# Properties predicted by machine learning for possibly hypothetical materials

[ML-r2SCAN meta-GGA] NaReO4 (space group I41/a): vibrational free energy (100 K) = 65 meV/atom
[ML-r²SCAN shifted to the HSE06 gap] ErB4TeBrO9 (space group Pnma): Abbe number = 38
[ML-r2SCAN meta-GGA] RhPdAl4 (space group P4/mmm): resistivity times mean free path along worst axis = 11 ×10⁻¹⁶ Ω m²
[ML-r2SCAN meta-GGA] NpZn2Ag13 (space group C2/c): reflectance (633 nm) = 79 %
[ML-r2SCAN meta-GGA] HfTiCSe (space group C2/m): bulk over shear modulus = 1.4
[ML-r2SCAN meta-GGA] SrAsO3 (space group Fm-3m): Young's modulus = 162 GPa
[ML-r²SCAN+rVV10] HfW2(111)/Pd(111) junction: shortest distance across = 2.6 Å
[ML-r2SCAN meta-GGA] BaCa2N2 (space group P-3m1), at 300 kelvin: lattice thermal conductivity (c) = 2.3 W/(m K)
[ML-r2SCAN meta-GGA] LiTiON (space group P4/mmm): density = 4.0 g/cm³
[ML-r2SCAN meta-GGA] ScPd2Cu (space group Fm-3m): interband ε2 (2 eV) = 12
[ML-r2SCAN meta-GGA] Ba2ThSn2 (space group P4/mmm): states at Fermi level with spin-orbit coupling = 0.45 per eV per atom
[ML-r2SCAN meta-GGA] Ho3Ga5 (space group Cmcm): interband ε2 (0.5 eV) = 64
[ML-r²SCAN+rVV10 shifted to the HSE06 gap] C16H13BSe2 (space group P21): onset of direct absorption at 1 per μm = 3.0 eV
[ML-HSE06 hybrid DFT] Ag2InAlO4 (space group Pnnm): birefringence = 0.06
[ML-r2SCAN meta-GGA] Li2GeSeO6 (space group Cmmm): electron density of states mass = 0.5 m_e
[ML-r2SCAN meta-GGA] Mg7Mn3V3Se13 (space group R3): largest atomic moment = 4 μB